Surrogate-model predictions

Compound; System; Theory; Energy gain upon Ag_Hf(-1) + Li_Hf(0) → Ag_Hf–Li_Hf(-1) [eV]
monoclinic HfO2; Li occupying one Hf site adjacent to the Ag-on-Hf substitution; surrogate HSE06; 1.17